Learned estimates of DFT results for possibly hypothetical materials (not simulated directly)

According to ML-r2SCAN, orthorhombic ScAgSrTe3 [Cmcm, #63] has a modulus of elasticity in tension of 45 GPa. According to ML-r2SCAN, Y2Pt3AgGe4 [P-4m2] has a Pugh's ductility index (B/G) of 4.0. According to ML-r2SCAN, hexagonal Rh5PtSnHf4 [P-6m2, #187] has a D(E_F) with spin-orbit interaction of 0.48 per eV per atom. At the ML-HSE06 level, orthorhombic ZnCaRaN2 [Imm2, #44] shows a birefringence Δn of 0.29.